# Estimates from a network trained on simulations for real and hypothetical materials (not calculations)

[ML-r2SCAN] BaTa2O6 (space group Pbam, #55): static dielectric constant ε0 = 49.0
[ML-r2SCAN] CsVB2O6 (space group Cmc2_1, #36): static dielectric constant ε0 = 6.8
[ML-r²SCAN+rVV10] Y3SbSe6 (space group C2/m, #12): static dielectric constant ε0 = 29.5
[ML-r²SCANh] BaIn2O4 (space group P21/c): static dielectric constant ε0 = 20.3
[ML-HSE06+D3] PtO2 (space group R-3m, #166): static dielectric constant ε0 = 8.7
[ML-r2SCAN] La36Mo5SeO72 (space group P-1): static dielectric constant ε0 = 25.2
[ML-r²SCAN+U and HSE06] Be3Mn4Ti3O12S (space group P-43n): static dielectric constant ε0 = 8.0
[ML-r2SCAN] La3TeS2F3 (space group P1, #1): static dielectric constant ε0 = 18.1
[ML-r²SCAN and r²SCAN+rVV10] RbBiSiS4 (space group P2_1/c, #14): static dielectric constant ε0 = 20.2
[ML-r²SCANh] Tl2S3 (space group P6_1, #169): static dielectric constant ε0 = 18.7
[ML-r2SCAN] Na2Hf4Ti2O13 (space group C2/m): static dielectric constant ε0 = 20.8
[ML-r²SCAN and HSE06] RbKSiO3 (space group Ama2, #40): static dielectric constant ε0 = 7.1
[ML-r²SCAN and r²SCAN+rVV10] Ba5GeS6 (space group C2/m, #12): static dielectric constant ε0 = 37.3
[ML-r²SCAN and r²SCAN+rVV10] Ba2HgSe2 (space group P4/nmm): static dielectric constant ε0 = 15.6
[ML-r2SCAN] NaBe2(BO3)F2 (space group R32): static dielectric constant ε0 = 4.73
[ML-r2SCAN] La4Mn3O12 (space group Ccce, #68): static dielectric constant ε0 = 35.0